Task: estimate the ML-r2SCAN+rVV10 result for In-Si-Ag glass (27 at.% Si and 27 at.% Ag, balance In) (remark: a learned potential made the glass).
Answer: mass density ρm 6.77 g cm⁻³

Task: estimate the ML-r2SCAN result for the CsAsCl4 (101) surface [P21].
Answer: ionization energy 6.78 eV

Task: estimate the ML-r2SCAN+U result for the (11-20) surface of Zn7NiO8 [R3m].
Answer: ionization energy 5.74 eV

Q: What does ML-r2SCAN give for Rh2PdCu3 [P4/mmm]?
A: The B0 is 195 GPa.

Q: What does ML-GW (G0W0 from r2SCAN) give for Zr2Pd2AlBi [I-42d]?
A: The estimated bandgap is 0.67 eV.

Q: What does ML-RPBE give for the Pd3O4 (111) surface [Fd-3m]?
A: The surface energy per unit area is 0.79 J m-2.

Q: What does ML-r2SCAN+rVV10 give for Mg2In5P5 [Pnma]?
A: The effective mass (holes) is 0.54 mₑ.

Task: estimate the ML-r2SCAN+rVV10 with HSE06 band edges result for arsenic trisulfide (010) contacted by silver(100) (remark: this method failed a lab check).
Answer: n-type SBH 0.94 eV

Q: What does ML-r2SCAN give for ZrPd5 [Cmmm]?
A: The B0 is 182 GPa.

Task: estimate the ML-r2SCAN+U result for SrMnF6 [R-3].
Answer: B0 17.9 GPa

Q: What does ML-r2SCAN with HSE06 band edges give for Se on P's site in LaSiP3 [P21/c] (in the growth that favours it most) (remark: further charges may be stable)?
A: The formation energy for EF in the middle of the band gap is 0.49 eV.

Task: estimate the ML-RPBE result for the (101) surface of NbCrSi4 [Pbam].
Answer: RPBE adsorption energy of C 2.02 eV

Task: estimate the ML-r2SCAN+rVV10 result for TcPd32As7P24 [P1].
Answer: estimated bandgap 0.00 eV

Q: What does ML-HSE06 with spin–orbit coupling give for In0.125Al0.875N/Mg0.3125Zn0.6875O on GaN(10−10) (remark: this method failed a lab check)?
A: The ΔEv (In0.125Al0.875N relative to Mg0.3125Zn0.6875O) is -0.22 eV.

Q: What does an ML model of a dielectric-dependent hybrid with spin–orbit coupling give for the junction between lead hafnate and yttrium indium oxide (substrate: YInO3(001)) (remark: this method failed a lab check)?
A: The ΔEv (PbHfO3 relative to YInO3) is 0.63 eV.

Q: What does ML-r2SCAN+rVV10 with HSE06 band edges give for Fm-3m Co(100) on P-3m1 La2O2Se(01-11) (remark: this method failed a lab check)?
A: The n-type SBH is 1.12 eV.